Calculated results with some random noise added

compound; space group; system; functional; remark; result
4H-SiC; #186; N-for-C substitution neighboring a F-for-C substitution; approximate HSE06; F_C–N_C(+4) may not be converged; (4+/2+) CTL above the VBM 0.78 eV
C54 TiSi2; -; diffusion of interstitial C; approximate r²SCAN; -; migration barrier along [1 0 0] 0.74 eV
bixbyite In2O3; #206; vacancy on the In sublattice neighboring a N-for-O substitution; approximate HSE06; -; association energy for N_{O} (q = 0) + V_{In} (q = 0) ⇌ (N_{O}-V_{In}) (q = 0) (> 0 is attractive) 3.6 eV
2H-MoS2; #194; Ta-for-Mo substitution neighboring a Cl-for-S substitution; approximate HSE06; -; association energy for Cl_{S} (q = 0) + Ta_{Mo} (q = -1) ⇌ (Cl_{S}-Ta_{Mo}) (q = -1) (> 0 is attractive) 0.63 eV
Al1 N1; -; vacancy on the Al sublattice neighboring a Sc-for-Al substitution; approximate HSE06; Sc_Al–v_Al can rearrange into a lower defect; (0/1-) CTL above the VBM 1.81 eV
Si; -; interstitial Cr neighboring a substitutional Au atom; approximate HSE06; -; association energy for Au_{Si} (q = -1) + Cr_{i} (q = 0) ⇌ (Au_{Si}-Cr_{i}) (q = -1) (> 0 is attractive) 1.47 eV
2H-WS2; P63/mmc; N on S's site next to a vacancy of W; approximate HSE06; -; association energy for N_{S} (q = -1) + V_{W} (q = 0) ⇌ (N_{S}-V_{W}) (q = -1) (> 0 is attractive) 0.17 eV
Ag; -; vacancy-mediated vanadium diffusion on the Ag sublattice; approximate r²SCAN; -; Em (3D) 0.29 eV